Estimates, from a fitted model

Columns: ML-estimated energy gap [eV]; ML-estimated melting temperature [K]; ML-estimated thermal conductivity [W/(m K)]; ML-estimated Young's modulus [GPa]; ML-estimated ε_∞
Immm Y2O2Te | 2.25 2243 5.0 107 6.3
Ho2NiO4 | 3.29 2263 3.0 192 4.34
Li2ReN3 | 2.46 1203 9 92 5.8
Ama2 CaGeHgSe4 | 2.28 1056 0.60 43.7 7.0
ScN0.92P0.08 | 1.04 3003 12 355 9.1
TlHg0.99Cd0.01As3S6 | 1.98 674 0.60 30.9 7.7
Gd1.94Er0.06SO2 | 4.59 2351 5.2 159 4.89
Nb0.6SnBi3.4Te7 | 0.19 889 0.63 49.8 33.0
CaLa2SrO5 | 5.06 2236 1.5 140 4.01
Ibam K2SiSb2 | 1.23 913 1.6 22.4 6.9
In1.3Sb0.7Se0.3 | 0.28 776 1.4 51 16.8
R-3c BaB1.6La0.4O4 | 5.75 1572 1.9 72 2.98
P63/mmc SiSe1.29S0.71 | 2.49 851 4.4 19.1 4.73
HfP0.04Ir0.96S4 | 1.51 1608 12 76 9.3
TlPS2 | 2.41 693 1.1 23.7 6.7
BaPr2S4 | 2.72 1957 1.2 79 6.2